{"compound": "BaLaPt₂", "space_group": "P6̄m2, no. 187", "method": "ML-r²SCAN", "least unscreened plasma energy over polarisations [eV]": 3.12}
{"compound": "Cu₃Ni₄", "space_group": "I4/mmm, no. 139", "method": "ML-r²SCAN", "least unscreened plasma energy over polarisations [eV]": 5.86}
{"compound": "SrAlMnP₂", "space_group": "I4̄m2, no. 119", "method": "ML-r²SCAN", "least unscreened plasma energy over polarisations [eV]": 1.16}
{"compound": "BaCuPd", "space_group": "I4mm, no. 107", "method": "ML-r²SCAN", "least unscreened plasma energy over polarisations [eV]": 2.94}